CdTe0.0625Se0.9375/CdSe on GaSb(110)
functional: ML-HSE06 + spin-orbit coupling
remark: this method failed a lab check
conduction band offset ΔEc (positive if lower in the first layer): -0.02 eV

Cr5 Sn6 Ta3 V10 [Cmmm]
functional: ML-r2SCAN
heat of formation: -0.05 eV/atom

Dy2 Hg1 O6 Ti1(0001) slab [R-3]
functional: ML-r2SCAN
remark: 4f levels left out
ionization potential: 6.08 eV

Au1 Fe4 Ta1 [F-43m]
functional: ML-r2SCAN
heat of formation: -0.02 eV/atom

Ba1 Ir4 La2 O15 [P-6]
functional: ML-r2SCAN
heat of formation: -1.68 eV/atom

S4 Sn1 Zn2 [I-4]
functional: ML-r2SCAN+rVV10
remark: without LO-TO splitting
highest optical phonon frequency at Γ: 356 cm⁻¹

Ga–Si–S glass (4 at.% Ga, 52 at.% Si and 44 at.% S)
functional: ML-r2SCAN+D3
remark: a learned potential made the glass
energy of formation per atom: -0.37 eV/atom

Sc2TiO3 [Cmc21]
functional: ML-r2SCAN
rigidity modulus: 77 GPa